Learned estimates of DFT results for materials that may not exist (not first-principles results).

[ML-r2SCAN+rVV10] P42/mnm GeO2(100) on R-3m RbLuSe2(10-14) (remark: this method failed a lab check): work of separation per unit area = 0.64 J/m^2
[ML-r2SCAN+rVV10] Fm-3m La(100) on P21/m MoTe2(001) (remark: this method failed a lab check): work of separation per unit area = 1.67 J/m^2
[ML-r2SCAN+rVV10] Fm-3m Cs2TeBr6(111) on P63/mmc Hf(10-11) (remark: this method failed a lab check): work of separation per unit area = 1.88 J/m^2
[ML-r2SCAN+rVV10] Fm-3m Rh(100) on a Pm-3m PrMg(100) substrate (remark: this method failed a lab check): work of separation per unit area = 4.17 J/m^2
[ML-r2SCAN+rVV10] 4H SiC(0001)A on P21 HfZrO4(001) [ferroelectric hafnia (100)] (remark: this method failed a lab check): work of separation per unit area = 3.49 J/m^2
[ML-r2SCAN+rVV10] P-3m1 PtSe2(0001) on Fd-3m LaRh2(111) (remark: this method failed a lab check): work of separation per unit area = 1.86 J/m^2
[ML-r2SCAN+rVV10] Fd-3m Si(100) on a F-43m YNiBi(110) substrate (remark: this method failed a lab check): work of separation per unit area = 2.03 J/m^2
[ML-r2SCAN+rVV10] R-3m CdCl2(0001) on an I4/mcm Ta2Si(101) substrate (remark: this method failed a lab check): work of separation per unit area = 0.77 J/m^2
[ML-r2SCAN+rVV10] P-62m Yb3Si5(10-10) on a P21/m Nb2Se3(10-1) substrate (remark: this method failed a lab check): work of separation per unit area = 1.15 J/m^2
[ML-r2SCAN+rVV10] Fm-3m NaF(100) on Pa-3 FeS2(100) (remark: this method failed a lab check): work of separation per unit area = 0.32 J/m^2
[ML-r2SCAN+rVV10] Cmcm NiB(010) on a F-43m ZnSe(110) substrate (remark: this method failed a lab check): work of separation per unit area = 0.80 J/m^2
[ML-r2SCAN+rVV10] Im-3m Ta(110) on a P-4m2 CdZnTe2(112) [zincblende (110)] substrate (remark: this method failed a lab check): work of separation per unit area = 2.06 J/m^2
[ML-r2SCAN+rVV10] P6/mmm NbB2(10-11) on a F-43m ZnS(110) substrate (remark: this method failed a lab check): work of separation per unit area = 0.93 J/m^2
[ML-r2SCAN+rVV10] Fm-3m Pt(111) on P-31m BaSb2O6(11-20) (remark: this method failed a lab check): work of separation per unit area = 1.55 J/m^2
[ML-r2SCAN+rVV10] I4/m Nb5Te4(100) on a Fm-3m Cu(100) substrate, coincidence cell 3 (remark: this method failed a lab check): work of separation per unit area = 1.11 J/m^2
[ML-r2SCAN+rVV10] Fd-3m LiZn(111) on a P63/mmc Ru(10-11) substrate (remark: this method failed a lab check): work of separation per unit area = 2.94 J/m^2